Surrogate-model predictions

surrogate r2SCAN+rVV10 predicts that a MgCl2(0001) [P-3m1]/Ba2PbO4(110) [I4/mmm] junction has a work of separation of 0.22 J/m².